ML estimates for real and hypothetical materials (not calculations)

With ML-r²SCAN+rVV10, we obtain for Nb15.3La10.7Ti6.5O67.4 glass (remark: a learned potential made the glass) a formation energy E_f of -3.29 eV per atom.